Rough figures, taken from calculations and perturbed at random.

The approximate r2SCAN meta-GGA result for the migration barrier in all three dimensions of Ti hopping between interstitial positions in Ge (Fd-3m, diamond-cubic, q=+2, unpaired electrons: 2) is about 1.4 eV.
For a system consisting of the complex formed by a substitutional Si impurity and the C self-interstitial in cubic diamond (C), the approximate HSE06 hybrid DFT metastable (0/−1) CTL above the VBM is 4.12 eV.
The approximate r²SCAN+rVV10 with HSE06 band edges functional places the barrier height for holes going from the film to the substrate for the trigonal CaCd2Sb2(0001)/trigonal HfS2(0001) interface at about 1.70 eV.
The short answer is that the approximate r²SCAN+rVV10 with HSE06 band edges barrier height for electrons going from the substrate to the film for the cubic CdSe(110)/tetragonal Ga2AsP(112) [zincblende (110)] interface is about -1.1 eV.
System: the complex formed by a Mg-for-Si substitution and a F interstitial defect in alpha-quartz SiO2 (remark: Mg_Si–F_i(0) can rearrange into a lower defect; Mg_Si–F_i(-1) can rearrange into a lower defect; Mg_Si–F_i can rearrange into a lower defect); functional: approximate PBE0; (0/−1) CTL above the VBM: 1.64 eV.
The energy to transfer the dopant from the GaN interior to the interface that approximate r2SCAN meta-GGA assigns to the AlN/GaN(0001) heterostructure with an interfacial N atom replaced by C (2.85×10¹⁴ per cm²) is about -0.05 eV.
Question: For the complex formed by a P-for-N substitution and a vacancy on the Ga sublattice in wurtzite GaN (remark: P_N–v_Ga can rearrange into a lower defect), what is the (−2/−3) CTL above the VBM in approximate r2SCAN meta-GGA? Answer: 2.39 eV.
For the barrier height for holes going from the bottom layer to the top layer for the Bi2Te2Se/MgPSe3 vdW heterojunction (remark: this method failed a lab check: barrier for holes), the approximate r²SCAN+rVV10 with HSE06 band edges value is about -1.10 eV.
The association energy for neutral defects (isolated defects minus complex) for the complex formed by a C-on-Si antisite defect and a N interstitial defect in 4H-SiC (P6_3mc) (remark: C_Si–N_i(0) can rearrange into a lower defect; C_Si–N_i can rearrange into a lower defect; N_i can rearrange into a lower defect), according to approximate HSE06 hybrid DFT, is 1.1 eV.
The approximate r²SCAN+rVV10 with HSE06 band edges result for the barrier height for holes going from the bottom layer to the top layer of the In2Se3-tet/GeS vdW heterojunction (remark: this method failed a lab check: barrier for holes) is 0.37 eV.
The entry for the complex formed by a vacancy on the O sublattice and a H interstitial defect in InGaZnO4 (P2/m, an ordered alloy) records the approximate HSE06 hybrid DFT metastable (+2/+1) CTL below the CBM as 1.78 eV.
The approximate HSE06 hybrid DFT data give the (−3/−4) CTL below the CBM for the complex formed by a Si-for-Al substitution and a Ti-for-Al substitution in alpha-Al2O3 (R-3c) as about -0.14 eV.
In the case of Al hopping between interstitial positions in ZrSiO4 (I4_1/amd, zircon-type, q=+3), the barrier to migration in the [0 0 1] direction from approximate HSE06 hybrid DFT is 0.8 eV.
The approximate HSE06 hybrid DFT data give the association energy for neutral defects (isolated defects minus complex) for the complex formed by an In-for-Sn substitution and an In-for-Sn substitution in rutile SnO2 (P4_2/mnm) as about 1.03 eV.
If approximate r2SCAN meta-GGA is used for Sn migration by the interstitial mechanism in Ga2O3 (C2/m, β-phase, charge +2), the resulting (0 0 1) in-plane migration barrier (upper bound) is 2.13 eV.
The short answer is that the approximate r2SCAN meta-GGA 2D migration barrier in the (0 0 1) plane for Ti-vacancy-assisted migration of Ti-site Mn in Ti (P6_3/mmc, hcp) is about 0.50 eV.
In the case of Si on As's site next to Si on As's site in cubic BAs (F-43m), the association energy for neutral defects (isolated defects minus complex) from approximate HSE06 hybrid DFT is 0.1 eV.
